Estimates for ideal, clean interfaces

According to ML-estimated r²SCAN+rVV10, P-AuBr (001) on top of rhombohedral KDyS2 (0001) has a work of separation of 0.3 J/m^2.
At the ML-estimated r²SCAN+rVV10 level, Pm-3m YbIn(110) on Fddd SrN6(001) (remark: this method failed a lab check: work of separation) shows a work of separation of 1.05 J/m^2.
At the ML-estimated r²SCAN+rVV10 level, tetragonal ZrSiSe (001) on top of cubic SrCl2 (111) (remark: this method failed a lab check: work of separation) shows a work of separation of 0.2 J/m^2.
According to ML-estimated r²SCAN+rVV10, Mn5Si3-type Y5Si3 (10-10) on top of tetragonal TaP (001) has a work of separation of 3.49 J/m^2.